Estimates, from a fitted model

Columns: ML-estimated formation enthalpy [eV atom⁻¹]; ML-estimated maximum zone-centre phonon frequency [cm-1]; ML-estimated atomic volume [Å^3]; ML-estimated total thermal conductivity [W/(m K)]; ML-estimated fusion temperature [kelvin]
Co7.81Fe1.19Na8: 0.20 353 21 18.9 760
RuPb: 0.19 197 20 10.4 1400
Y2C3Os7: -0.18 625 13.9 11.5 2500
YFe6Si6: -0.47 453 12.7 5.5 1600
AgH2F3: -1.49 1689 11.3 1.10 400
Zr3SF18: -3.30 941 14.5 1.39 510
InGe3: 0.03 200 21 21.2 640
HfO: -2.80 474 12.1 12.6 2900